formula  symmetry  method  remark  predicted offset of the absorption onset above the band gap [eV]
Rb3SmSb2  Pccm  ML-r²SCAN shifted to the HSE06 gap with spin–orbit coupling  4f levels left out  0.253
Pb2HgO2Cl2  C2/m  ML-r²SCAN+rVV10 shifted to the HSE06 gap  -  0.439
Rb2HfW3O12  R-3m  ML-r²SCAN shifted to the HSE06 gap  -  0.238
Na2(O2)I  C2/m  ML-r²SCAN+rVV10 shifted to the HSE06 gap  -  0.188
LiScP2Se6  C2/m  ML-r²SCAN+rVV10 shifted to the HSE06 gap  -  0.218
Li10N3Cl  P-6m2  ML-r²SCAN shifted to the HSE06 gap  -  0.429
β2-Na2ThF6  -  ML-r²SCAN shifted to the HSE06 gap  -  0.150
Mo8O21  C2  ML-r²SCAN+U shifted to the HSE06 gap  -  0.236
PbSb2S4  Pnma  ML-r²SCAN shifted to the HSE06 gap  -  0.190
InSi3C3As  Pm  ML-r²SCAN shifted to the HSE06 gap  -  1.163
C7H4Te3  C2/c  ML-r²SCAN+rVV10 shifted to the HSE06 gap  -  0.116
ordered NaCsPS3  C2/m  ML-r²SCAN+rVV10 shifted to the HSE06 gap  -  0.420